{"compound": "WNi4 on GaN(000-1)", "method": "ML-r²SCAN with HSE06 band edges", "remark": "this method failed a lab check", "electron barrier [eV]": 1.30}
{"compound": "Hg₃Zn₂Ru₂ intermetallic", "space_group": "C2/m, No. 12", "method": "ML-DFT (r2SCAN)", "shear modulus [GPa]": 24.9}
{"compound": "Tm₅Au₂₄ intermetallic", "space_group": "I-4m2, No. 119", "method": "ML-DFT (r2SCAN)", "remark": "4f levels left out", "estimated band gap [eV]": 0.00}
{"compound": "ScZr2C4", "space_group": "I-42d", "system": "(102) surface", "method": "ML-DFT (r2SCAN)", "surface energy [J/m²]": 1.71}
{"compound": "B₅NaO₉Pb", "space_group": "P2₁/c, No. 14", "system": "Mg substitutional on Na (Mg_Na)", "method": "ML-r²SCAN with HSE06 band edges", "remark": "further charges may be stable", "transition level above valence band (+1/0) [eV]": 4.49}
{"compound": "InO₃Pr perovskite", "system": "N substitutional on O (N_O)", "method": "ML-hybrid DFT (HSE06)", "remark": "further charges may be stable; 4f levels left out", "transition level above valence band (0/-1) [eV]": 1.94}
{"compound": "TiTa₃Ir₄ intermetallic", "space_group": "P4/mmm, No. 123", "method": "ML-DFT (r2SCAN)", "energy of formation [eV per atom]": -0.71}
{"compound": "AgBO₄Si", "space_group": "P2₁/c, No. 14", "method": "ML-DFT (r2SCAN)", "estimated band gap [eV]": 2.76}
{"compound": "Pd3Sn4As", "space_group": "C2/c", "method": "ML-DFT (r2SCAN)", "plasma frequency [eV]": 4.35}
{"compound": "bilayer TcTe3F", "method": "ML-r²SCAN+rVV10", "remark": "this method failed a lab check", "work of separation [J/m²]": 0.330}
{"compound": "Y₂Cu₂Ag intermetallic", "space_group": "P4/mbm, No. 127", "system": "(201) slab", "method": "ML-r²SCAN+rVV10", "work function [eV]": 3.46}
{"compound": "N₁₄Pt₁₁SiZr₄", "space_group": "R32, No. 155", "system": "(10-10) slab", "method": "ML-DFT (LDA)", "work function [eV]": 5.25}
{"compound": "MgTi5O11", "space_group": "Pnma", "method": "ML-DFT (r2SCAN)", "electronic permittivity": 5.24}
{"compound": "Mg7Ga21CoCu3", "space_group": "Pmmn", "method": "ML-DFT (r2SCAN)", "energy of formation [eV per atom]": -0.12}
{"compound": "hexagonal NbN(10-10)/triclinic HfZrO₄(001) [baddeleyite (001)] interface, coincidence cell 2", "method": "ML-r²SCAN+rVV10 with HSE06 band edges", "remark": "this method failed a lab check", "electron barrier [eV]": 2.38}
{"compound": "a-Ge₂₄Te₄₅S₃₁", "method": "ML-r²SCAN+rVV10", "remark": "a learned potential made the glass", "density [g/cm³]": 4.40}